Learned estimates of DFT results for known or invented materials:

formula, symmetry, case, functional, surface energy [J/m^2]
YScRhCu(110) surface, F4̄3m, -, ML-DFT-r2SCAN, 1.23
HfZrSbAs, P-3m1, (0001) surface, ML-DFT-PBEsol, 1.64